Machine-learning estimates, not calculations

At the surrogate r2SCAN level, the +1 state of Cr_i in rhombohedral YOF shows a migration energy of 2.09 eV.

At the ML-predicted r2SCAN level, vacancy-mediated vanadium diffusion on the C sublattice in SiC (carborundum) (P63mc, #186) (4H, q = +1) shows a migration barrier of 5.34 eV.

At the surrogate r2SCAN level, the 0 state of diffusing S interstitials in zinc-blende CdTe shows a rate-limiting migration barrier of 0.54 eV.

According to ML-predicted r2SCAN, diffusing As interstitials carrying total charge +5 in GeO2 (P3121) (α-quartz) has a migration barrier of 1.38 eV.